Rough figures, taken from calculations and perturbed at random

In on Ga's site next to a vacancy of Ga in β-Ga2O3 (C2/m) was studied in approximate HSE06 (remark: In_Ga–v_Ga(-3) may not be converged; In_Ga–v_Ga can rearrange into a lower defect; v_Ga can rearrange into a lower defect), where its binding energy (positive if they attract) (In_Ga(0) + v_Ga(-3) → In_Ga–v_Ga(-3)) equals 0.47 eV.
Within approximate HSE06, a nearest-neighbor pair of substitutional N on the O sublattice and a N_O substitution in HfZrO4 (Pc) (an ordered alloy) is found to have a binding energy with pair and constituents neutral of 1.05 eV.
A nearest-neighbor pair of scandium in place of one silicon atom and a Mg_Si substitution in 4H-SiC was studied in approximate HSE06, where its binding energy (positive if they attract) (Mg_Si(+1) + Sc_Si(0) → Mg_Si–Sc_Si(+1)) equals -0.32 eV.
A hydrogen interstitial beside substitutional carbon on the germanium sublattice in germanium was studied in approximate HSE06, where its complex binding energy, C_Ge(0) + H_i(-1) → C_Ge–H_i(-1) equals 1.42 eV.
Within approximate HSE06, the Si-on-Ga substitution paired with Sn occupying one In site at nearest-neighbour distance in CuAu-type InGaAs2 (an ordered alloy) is found to have a neutral complex dissociation energy of 0 eV.
Cd replacing a Ga atom next to a Ga atom at an interstitial site in hexagonal GaN was studied in approximate HSE06, where its reaction energy gain for Cd_Ga(-1) + Ga_i(+3) → Cd_Ga–Ga_i(+2) equals 2.5 eV.
Within approximate HSE06, C on O's site next to Zr on Si's site in alpha-quartz SiO2 (P3221) is found to have a binding energy with pair and constituents neutral of -0.52 eV.
F on O's site next to interstitial N in monoclinic HfO2 was studied in approximate HSE06 (remark: F_O–N_i can rearrange into a lower defect; N_i can rearrange into a lower defect), where its binding energy for all-neutral constituents equals 3.47 eV.
B on Si's site next to Ge on Si's site in β-Si3N4 was studied in approximate HSE06, where its energy released by the reaction B_Si(0) + Ge_Si(0) → B_Si–Ge_Si(0) equals 0.47 eV.
A vacancy of Zr next to interstitial H in ZrSiO4 (I41/amd) was studied in approximate HSE06 (remark: v_Zr(-4) may not be converged), where its complex binding energy, v_Zr(-4) + H_i(+1) → v_Zr–H_i(-3) equals 2.82 eV.
An extra, interstitial Cl atom beside an As atom occupying a Si site in silicon was studied in approximate HSE06, where its binding energy for all-neutral constituents equals 0.81 eV.
Within approximate HSE06, a V_La vacancy beside Y in place of one La atom in hexagonal La2O3 is found to have an energy gain upon Y_La(0) + v_La(-3) → Y_La–v_La(-3) of 0.21 eV.
Fluorine substituting for oxygen paired with a hydrogen interstitial in litharge-type SnO was studied in approximate HSE06, where its binding energy at E_F = the conduction band's bottom equals 0.31 eV.
Within approximate HSE06, Zn replacing an In atom next to a vacant In site in bixbyite In2O3 (Ia-3) (remark: the host may rearrange around Zn_In–v_In(+2); the host may rearrange around Zn_In(+1); the host may rearrange around v_In(+1)) is found to have an energy gain upon Zn_In(+1) + v_In(+1) → Zn_In–v_In(+2) of 1.21 eV.
The 1NN complex of the Sn_Ga substitutional defect with an interstitial H atom in zinc-blende GaAs was studied in approximate HSE06, where its complex binding energy for total charge 0 equals 0.14 eV.
Within approximate HSE06, a nearest-neighbor pair of F on the O site and C replacing an O atom in monoclinic ZrO2 (remark: C_O–F_O(+7) may not be converged; C_O(+6) may not be converged) is found to have a binding energy associated with C_O(+6) + F_O(+1) → C_O–F_O(+7) of -0.44 eV.